Estimates, from a fitted model

# ML-estimated static relative permittivity; ML-estimated incompressibility [GPa]; ML-estimated highest phonon frequency [cm⁻¹]; ML-estimated thermal conductivity κ [W/(cm K)]; ML-estimated dielectric constant ε_∞
Sr8V2Cu3Ru2O19: 17.5 113 786 0.017 5.2
Nb2Cd2S7: 23.4 48.8 426 0.012 8
AsO2I: 7.3 20.1 849 0.032 4.2
KLiO: 10.0 40.6 500 0.030 2.7
ordered In0.125Al0.875Sb: 12.4 55 332 0.12 10
Eu2NiTe2O10: 12.8 131 770 0.040 4.2
NaH7Ge2O8: 5.7 35.4 2761 0.018 2.4
Zr4Cu3CdO12: 49.1 184 722 0.028 5.1
NdRe3O12: 8.0 42.2 1041 0.020 3.6
Ti2Bi2GeO9: 61 102 907 0.012 5.3
NbH4IO4: 9.4 23.0 3187 0.016 3.8
KSm(SiO3)2: 8.7 69 1067 0.019 2.7
NaOZrN: 23.6 122 611 0.066 5.1
CaLa2FeBO7: 20.6 138 1122 0.028 4.2
Sn0.25Si0.75: 13.5 79 479 0.30 13
EuBa2AsO6: 19.4 111 774 0.034 3.9
AgTa0.43Nb0.57O3: 400 153 805 0.019 5.9
Ba0.08Ca0.92SiNb2O8: 33.9 106 1080 0.019 4.2
Mg2EuTaO6: 18.9 156 789 0.041 3.9
Gd2MnZnO6: 20.5 177 652 0.023 5.2
tetragonal PbZr0.23Ti0.77O3 (P4mm, tetragonal): 163 76 779 0.018 5.7
Pb0.87Sn0.13S: 198 48.8 140 0.009 17
K2As6SeO19: 8.3 51 1011 0.030 3.0
Fe1.86Ti1.14O4: 19.3 145 688 0.033 5.0